Q: What does ML-r²SCAN+rVV10 give for amorphous Si0.46Li0.39Ta0.15O1.49 (remark: a learned potential made the glass)?
A: The modulus of elasticity is 72 GPa.

Q: What does ML-r²SCAN+rVV10 give for amorphous In0.64Ca0.36O1.32 (remark: a learned potential made the glass)?
A: The modulus of elasticity is 92 GPa.

Task: estimate the ML-r²SCAN+rVV10 result for amorphous Ge0.37Si0.32Nb0.31O2.155 (remark: a learned potential made the glass).
Answer: modulus of elasticity 53 GPa

Q: What does ML-r²SCAN+rVV10 give for amorphous Al0.77Ta0.23O1.73 (remark: a learned potential made the glass)?
A: The modulus of elasticity is 142 GPa.